Machine-learning estimates, not calculations

Formula & Theory & Remark & Result \\
\hline
Nb(110) on TiSi2(010) (C49 structure) & ML-estimated r2SCAN+rVV10 & this method has passed no lab check, and failed one on pairs that react & ideal work of separation (W_sep) 4.03 J m-2 \\
TbAs(100) covered by ZrH2(101) & ML-estimated r2SCAN+rVV10 & - & separation work 1.56 J m-2 \\
CoAl(110)/WO2(100) (tugarinovite type) stack & ML-estimated r2SCAN+rVV10 & this method has passed no lab check, and failed one on pairs that react & ideal work of separation (W_sep) 2.18 J m-2 \\
TaSi2(0001) covered by Sc5Si3(0001) & ML-estimated r2SCAN+rVV10 & - & separation work 3.13 J m-2 \\
YZn(110) covered by NiAl(110) & ML-estimated r2SCAN+rVV10 & - & separation work 2.77 J m-2 \\
P2O5(100) covered by RbBr(100) & ML-estimated r2SCAN+rVV10 & - & separation work 0.16 J m-2 \\
FeAl3Si2(001) covered by TbMg(100) & ML-estimated r2SCAN+rVV10 & - & separation work 3.15 J m-2 \\
Sc3InN(110) covered by Cr3Si(110) & ML-estimated r2SCAN+rVV10 & - & separation work 3.9 J m-2 \\